| crystal | symmetry | case | functional | energy to exchange two nearby atoms [eV] |
|---|---|---|---|---|
| Na3LaNp2Se6 | C2/m, monoclinic | La/Na site exchange, charge: 0 | ML-r2SCAN+rVV10 | 0.47 |
| Ba2Be2Cd2Te3S3 | R-3 | Ba and Be on each other's sites, charge: 0 | ML-r2SCAN+rVV10 | 3.17 |